Estimates for ideal, clean interfaces

[surrogate r2SCAN+rVV10] hexagonal Sm (0001) with an orthorhombic Cr3C2 (101) overlayer: work of separation W_sep = 3.63 J/m2
[surrogate r2SCAN+rVV10] P42/mnm IrO2(110) on Cmcm TaB(010): work of separation W_sep = 5.26 J/m2
[surrogate r2SCAN+rVV10] zinc-blende AlSb (110) with an orthorhombic In4Te3 (010) overlayer: work of separation W_sep = 0.55 J/m2
[surrogate r2SCAN+rVV10] fcc Ag (110) with a Mn5Si3-type Y5Si3 (0001) overlayer: work of separation W_sep = 2.5 J/m2
[surrogate r2SCAN+rVV10] Im-3m K(100) on P63/mmc NiAs(10-11): work of separation W_sep = 1.16 J/m2
[surrogate r2SCAN+rVV10] Fm-3m Pt(111) on P3112 V6C5(0001): work of separation W_sep = 5 J/m2
[surrogate r2SCAN+rVV10] tetragonal SrGa4 (101) with a fcc Cu (100) overlayer: work of separation W_sep = 2.49 J/m2
[surrogate r2SCAN+rVV10] trigonal Ti3O (0001) with a TaN (10-10) (P-62m) overlayer: work of separation W_sep = 6.41 J/m2
[surrogate r2SCAN+rVV10] hexagonal Ru (0001) with a L21 Co2FeAl (111) overlayer: work of separation W_sep = 4.7 J/m2
[surrogate r2SCAN+rVV10] SiO2 (100) (P4_12_12) with a cubic LaH2 (110) overlayer (remark: this method failed a lab check: work of separation): work of separation W_sep = 2.6 J/m2
[surrogate r2SCAN+rVV10] cubic CoSi2 (110) with a tetragonal MnGa (001) overlayer: work of separation W_sep = 3.76 J/m2
[surrogate r2SCAN+rVV10] tetragonal ZnSnAs2 (110) with a hexagonal Zn (0001) overlayer (remark: this method failed a lab check: work of separation): work of separation W_sep = 0.81 J/m2
[surrogate r2SCAN+rVV10] hexagonal Ti5Si3 (10-10) with an orthorhombic CaAg (111) overlayer: work of separation W_sep = 2 J/m2
[surrogate r2SCAN+rVV10] cubic Mg2Sn (110) with an AuCu3-type TmIn3 (100) overlayer (remark: this method failed a lab check: work of separation): work of separation W_sep = 1.37 J/m2
[surrogate r2SCAN+rVV10] P-3m1 NiTe2(0001) on P-4m2 InGaAs2(100) [zincblende (110)] (remark: this method failed a lab check: work of separation): work of separation W_sep = 0.43 J/m2
[surrogate r2SCAN+rVV10] cubic HfRu (111) with an α-Ga (001) overlayer: work of separation W_sep = 4.01 J/m2
[surrogate r2SCAN+rVV10] Ti-terminated Ti2GaC (0001) (211 MAX type)/Bi (0001) interface (remark: this method has passed no lab check, and failed one on pairs that react): work of separation W_sep = 2.2 J/m2
[surrogate r2SCAN+rVV10] hexagonal GaN (11-20) with a cubic LaCd (110) overlayer (remark: this method failed a lab check: work of separation): work of separation W_sep = 1.98 J/m2
[surrogate r2SCAN+rVV10] R-3 CaMgC2O6(10-11) on Pbcm PbO(100): work of separation W_sep = 0.37 J/m2
[surrogate r2SCAN+rVV10] hexagonal CdSe (10-10) with a tetragonal Ni2B (110) overlayer (remark: this method failed a lab check: work of separation): work of separation W_sep = 2.02 J/m2
[surrogate r2SCAN+rVV10] hexagonal TlInS2 (0001) with an α-Pt2Si (112) overlayer (remark: this method failed a lab check: work of separation): work of separation W_sep = 0.77 J/m2
[surrogate r2SCAN+rVV10] cubic Ti2C (100) with a Pu2C3-type Y2C3 (100) overlayer: work of separation W_sep = 2.37 J/m2
[surrogate r2SCAN+rVV10] Fm-3m ScSb(100) on F-43m GaSb(110) (remark: this method failed a lab check: work of separation): work of separation W_sep = 0.72 J/m2
[surrogate r2SCAN+rVV10] Pd2Si (0001) (Fe2P type)/Ni (111) interface (remark: this method has passed no lab check, and failed one on pairs that react): work of separation W_sep = 3.46 J/m2
[surrogate r2SCAN+rVV10] bcc Ta (100) with a cubic MgAg (110) overlayer: work of separation W_sep = 2.61 J/m2
[surrogate r2SCAN+rVV10] cubic TaIr3 (110) with a CsCl-type SmRh (110) overlayer: work of separation W_sep = 4.15 J/m2
[surrogate r2SCAN+rVV10] Pnma TiSi(001) on I4/mmm TaNi2(112): work of separation W_sep = 4.15 J/m2
[surrogate r2SCAN+rVV10] P-31m Ta2N(10-10) on Pbca HfO2(010) (remark: this method failed a lab check: work of separation): work of separation W_sep = 3.28 J/m2
[surrogate r2SCAN+rVV10] rhombohedral LaCuO3 (11-20) with a C15 ZrW2 (110) overlayer: work of separation W_sep = 6 J/m2
[surrogate r2SCAN+rVV10] monoclinic Ga4GeO8 (001) with a bcc Nb (100) overlayer (remark: this method failed a lab check: work of separation): work of separation W_sep = 2.77 J/m2
[surrogate r2SCAN+rVV10] P4/mmm FePt(001) on P4/mmm Sr2Nb5O9(001): work of separation W_sep = 1.98 J/m2
[surrogate r2SCAN+rVV10] P63/mmc Tl(10-11) on I41/amd YVO4(100) (remark: this method failed a lab check: work of separation): work of separation W_sep = 0.48 J/m2